Surrogate-model predictions

Pa-3 PdAs2(110)/P6/mmm ScB2(11-20) interface by ML-predicted r2SCAN+rVV10 -> W_sep 2.37 J m⁻²